Output of a DFT surrogate for materials that may not exist (not simulated directly).

ML-r²SCAN+rVV10 with HSE06 band edges predicts that a Ru(0001)/Sn-terminated SrSnO3(010) (orthorhombic perovskite type) stack has a ΦBn of 1.0 eV.

ML-DFT-HSE06 gives a F vacancy defect (Vac(F)) in FRb3Te [Pm-3m] (remark: further charges may be stable) an ε(0/+) − Ev of 1.8 eV.